Estimates from a network trained on simulations for possibly hypothetical materials (not first-principles results)

[ML-r2SCAN] V2Ag3Ir3 [P-6m2, No. 187]: spin-orbit-corrected formation energy per atom = -0.2 eV per atom
[ML-r2SCAN] Co3Pd2Ag3 [P4/mmm]: interband ε2 at 1.25 eV = 29
[ML-r2SCAN+rVV10] MoB(001)/Os(0001) junction: contact potential Vc = -0.8 eV
[ML-r2SCAN+rVV10] Y5AsSe5 [C2/m, No. 12]: interband ε2 at 1 eV = 3.5
[ML-r2SCAN+rVV10] Os(0001) deposited on Na2O(111) (remark: this method failed a lab check): effective work of adhesion min(W_sep, 2γ_metal) = 0.7 J/m²
[ML-r2SCAN] RbSr4Lu4TaTeO16 [P-1, No. 2]: predicted E_gap with SO coupling = 3.7 eV
[ML-r2SCAN] Li4GaO4 [P-1, No. 2]: ionic dielectric constant = 4.3
[ML-r2SCAN] Ti4TcMn [Pmmn]: largest atomic magnetic moment = 2.7 Bohr magnetons